A fitted model's guesses for known or invented materials (not first-principles results)

At the ML-r2SCAN level, As2 Mn3 Mo1 Sc3 [I4mm, #107] shows a heat of formation of -0.6 eV per atom.
At the ML-r2SCAN+U level, Al1 Co1 Mg1 O4 [Amm2, #38] shows a heat of formation of -2.5 eV per atom.
According to ML-r2SCAN, Ag2 Ca1 Sn1 [Pmmn, #59] has a heat of formation of -0.3 eV per atom.
According to ML-r2SCAN+rVV10, Ga4 Sb9 Zn7 [Pmmn, #59] has a heat of formation of -0.1 eV per atom.
At the ML-r2SCAN+U level, Cr1 O3 Ru1 [R3c, #161] shows a heat of formation of -1.6 eV per atom.
At the ML-r2SCAN+U level, Ca1 Co2 O8 P2 [P-1, #2] shows a heat of formation of -2.4 eV per atom.
At the ML-r2SCAN level, Se3 Si4 Th1 Y6 [P-1, #2] shows a heat of formation of -1.4 eV per atom.
At the ML-r2SCAN level, Er2Cu3Co [P4mm] shows a heat of formation of -0.2 eV per atom.